Output of a DFT surrogate for possibly hypothetical materials (not simulated directly):

[ML-r²SCAN and r²SCAN+rVV10] AlCuSeS (I212121): ion-clamped dielectric constant = 6.4
[ML-HSE] intermetallic Rb2Pd (Fm-3m): ion-clamped dielectric constant = 4.9
[ML-HSE] Ba2Sr5B4S13 (Cm): ion-clamped dielectric constant = 4.2
[ML-r²SCAN] calcium praseodymium scandium oxide (CaPr2Sc2O7) (Cmc21): r2SCAN electronic dielectric constant = 4.3